Surrogate-model predictions

When an oxygen divacancy in MgO (magnesia) (Fm-3m, no. 225) is calculated with ML-estimated HSE, the complex binding energy (neutral defects, positive means attraction) is 0.1 eV.
When a defect pair of substitutional P on the O site and an Y vacancy defect in bixbyite yttrium(III) oxide is calculated with ML-predicted HSE, the complex binding energy (P_O^1+ + Vac_Y^3- -> (P_O-Vac_Y)^2-, positive means attraction) is 2.49 eV.
When a defect pair of substitutional Fe on the Ge site and substitutional Sb on the Ge site in rutile germanium oxide (P42/mnm, no. 136) is calculated with ML-predicted HSE, the complex binding energy (Fe_Ge^0 + Sb_Ge^1+ -> (Fe_Ge-Sb_Ge)^1+, positive means attraction) is 0.19 eV.
When Cd on Zr's site next to Y on Hf's site in HfZrO4 (Pc) (an ordered alloy) is calculated with ML-HSE, the complex binding energy (Cd_Zr^0 + Y_Hf^1- -> (Cd_Zr-Y_Hf)^1-, positive means attraction) is 0.4 eV.
When a defect pair of substitutional P on the F site and an interstitial vanadium atom in alpha-calcium fluoride is calculated with ML-estimated HSE, the complex binding energy (P_F^1- + vanadium_i^1+ -> (P_F-vanadium_i)^0, positive means attraction) is 2.82 eV.
We ran ML-HSE on a defect pair of an interstitial Co atom and an interstitial H atom in cubic indium sesquioxide and found that its complex binding energy (Co_i^3+ + H_i^1+ -> (Co_i-H_i)^4+, positive means attraction) is -0.9 eV.
We ran ML-predicted HSE on a defect pair of S at a substitutional site and an interstitial Mn atom in cubic diamond (carbon) and found that its complex binding energy (S_C^0 + Mn_i^1- -> (S_C-Mn_i)^1-, positive means attraction) is 3.34 eV.
When C on N's site next to La on B's site in h-BN (P63/mmc) is calculated with estimated HSE, the complex binding energy (C_N^0 + La_B^2+ -> (C_N-La_B)^2+, positive means attraction) is 1.95 eV.
When a defect pair of substitutional Zn on the Al site and substitutional Zr on the Al site in wurtzite aluminum nitride (P63mc, no. 186) is calculated with ML-HSE, the complex binding energy (neutral defects, positive means attraction) is 4.36 eV.
When a defect pair of substitutional P on the O site and an interstitial Na atom in m-hafnium dioxide is calculated with surrogate HSE, the complex binding energy (P_O^1- + Na_i^1- -> (P_O-Na_i)^2-, positive means attraction) is 0.34 eV.
We ran ML-predicted HSE on C on Sb's site next to Sr on Ga's site in zinc-blende GaSb (F-43m) and found that its complex binding energy (C_Sb^1- + Sr_Ga^1- -> (C_Sb-Sr_Ga)^2-, positive means attraction) is 0.38 eV.
We ran ML-predicted HSE on a defect pair of an interstitial O atom and an interstitial O atom in diamond cubic silicon and found that its complex binding energy (O_i^0 + O_i^0 -> (O_i-O_i)^0, positive means attraction) is 0.64 eV.